{"formula": "BiCdMgO₂(PO₄)", "sg": "#62", "case": "(010)-oriented surface", "xc": "ML-DFT (PBEsol)", "γ_surf [J/m²]": 0.7}
{"formula": "film of B₁₃C₂(01-15) (R-3m) on CaF₂(110) (Fm-3m)", "xc": "ML-r²SCAN+rVV10", "remark": "this method failed a lab check", "ideal work of separation (W_sep) [J/m²]": 1.2}
{"formula": "GaCuGe₂Te₃", "sg": "#8", "xc": "ML-HSE06 hybrid DFT", "ε(0)": 28}
{"formula": "ErH₂/ZnO(0001) Schottky contact", "xc": "ML-r²SCAN with HSE06 band edges", "remark": "this method failed a lab check; 4f levels left out", "barrier height Φ_Bn [eV]": -0.4}
{"formula": "KRbCaMnCl₆", "sg": "#148", "xc": "ML-r²SCAN+U+rVV10", "CBM effective mass [m0]": 8}
{"formula": "ZnAlSbS", "sg": "#9", "xc": "ML-r²SCAN+rVV10, without spin-orbit coupling, over all directions", "CBM effective mass [m0]": 0.23}
{"formula": "melt-quenched amorphous La₂₂.₈Al₁₂.₈Ga₄.₄O₆₀", "xc": "ML-r2SCAN meta-GGA", "remark": "a learned potential made the glass", "formation energy [eV per atom]": -3.3}
{"formula": "Cr(110)–1L-GaSe interface", "xc": "ML-r²SCAN+rVV10", "ideal work of separation (unrelaxed) [J/m²]": 1.4}